Machine-learning estimates, not calculations

| Crystal | Theory | Remark | Result |
|---|---|---|---|
| TaMoN(001) on top of Mo5Si3(100) | ML-estimated r2SCAN+rVV10 | - | work of separation (WoS) 2.5 J/m2 |
| CuAu(101) on ThO2(111) (fluorite structure) | ML-estimated r2SCAN+rVV10 | this method failed a lab check: a work of adhesion's change between two substrates | interfacial cleavage energy 0.8 J/m2 |
| CoSi2(111) on top of cubic GaN(100) | ML-estimated r2SCAN+rVV10 | this method failed a lab check: work of separation | work of separation (WoS) 3.8 J/m2 |
| Os(0001) deposited on Ta2Si(112) | ML-estimated r2SCAN+rVV10 | this method has passed no lab check, and failed one on pairs that react | interfacial cleavage energy 5.1 J/m2 |
| Ag(111) on top of Hf5Si3(0001) | ML-estimated r2SCAN+rVV10 | - | work of separation (WoS) 2.8 J/m2 |
| Ta2N(0001) on top of TaSb2(001) | ML-estimated r2SCAN+rVV10 | - | work of separation (WoS) 4.4 J/m2 |
| CoGe(001) on top of YMg(100) | ML-estimated r2SCAN+rVV10 | - | work of separation (WoS) 3.7 J/m2 |
| Fm-3m Au(111) on P21 HfZrO4(102) [ferroelectric hafnia (210)] | ML-estimated r2SCAN+rVV10 | this method failed a lab check: work of separation | work of separation (WoS) 0.9 J/m2 |
| LaNbO4(110) on top of InGaO3(0001) | ML-estimated r2SCAN+rVV10 | - | work of separation (WoS) 1.6 J/m2 |
| Tm(0001) on top of TaAs(101) | ML-estimated r2SCAN+rVV10 | - | work of separation (WoS) 3.8 J/m2 |
| TaB2(10-11) on top of Sr2NI(0001) | ML-estimated r2SCAN+rVV10 | this method failed a lab check: work of separation | work of separation (WoS) 0.3 J/m2 |
| Pm-3m Ni3Si(111) on Cmcm TaB(001) | ML-estimated r2SCAN+rVV10 | - | work of separation (WoS) 4.6 J/m2 |
| ScGe(010) on top of RbYS2(10-14) | ML-estimated r2SCAN+rVV10 | this method failed a lab check: work of separation | work of separation (WoS) 0.9 J/m2 |
| Cd(0001) on top of bcc W(111) | ML-estimated r2SCAN+rVV10 | - | work of separation (WoS) 2.5 J/m2 |
| cubic C(111) on top of AlSb(110) | ML-estimated r2SCAN+rVV10 | - | work of separation (WoS) 3 J/m2 |
| Nb3Te(110) on top of Pd5B2(100) | ML-estimated r2SCAN+rVV10 | - | work of separation (WoS) 4.3 J/m2 |